Neural-network predictions for known or invented materials (not simulated directly):

ML-r2SCAN+U gives FeHfO$_{4}$ [P2$_{1}$/c] (for T = 300 K) a median τ of heat-carrying phonons of 7.3 ps.
ML-DFT (r2SCAN) gives Na$_{2}$Er$_{2}$La$_{2}$TeO$_{10}$ [P2$_{1}$/c] a ΣI_IR of 11938 km/mol.
ML-DFT (r2SCAN) gives Ba$_{6}$Ra$_{2}$AcLa$_{3}$Nb$_{4}$O$_{24}$ [P2$_{1}$] an E$_{CB2}$ − E$_{CB1}$ of 0.02 eV.
ML-r2SCAN with HSE06 band edges gives AlGaN$_{2}$(0001) with a NiSi$_{2}$ overlayer (remark: this method failed a lab check) a Schottky barrier height for holes of 2.78 eV.
ML-r2SCAN+rVV10 with HSE06 band edges gives Cl on Se's site in RbBSe3 [P21/c] (remark: further charges may be stable) an E$_{c}$ − ε(+/0) of 1.60 eV.
ML-r2SCAN+U gives NaCaF$_{4}$ [P2$_{1}$/c] (for T = 300 K) a frequency at 50% cumulative lattice thermal conductivity of 70.1 1/cm.
ML-hybrid DFT (HSE06) predicts that Hf2(CN2)N2 [Aea2] has an estimated E$_{g}$ (with SOC) of 3.52 eV.
ML-r2SCAN+rVV10 predicts that Zn(0001) on YAlO$_{3}$(001) (remark: this method failed a lab check) has an equilibrium contact angle of 67 °.
ML-DFT (r2SCAN) predicts that Sc$_{2}$MoZn$_{3}$ [R-3m] has an unscreened Drude ħω_p of 3.74 eV.
ML-r2SCAN+rVV10 shifted to the HSE06 gap predicts that C$_{7}$H$_{9}$FO$_{6}$Te [P-1] has an estimated absorption onset relative to the band gap of 0.079 eV.
ML-r2SCAN+rVV10 predicts that Rb$_{2}$TcI$_{4}$Br$_{2}$ [I4/mmm] has a density of 4.67 g/cm^3.
ML-r2SCAN+rVV10 gives Ni$_{2}$Si(001) [Pnma] covered by MgI$_{2}$(0001) [P-3m1] a shortest interfacial contact distance of 2.81 angstrom.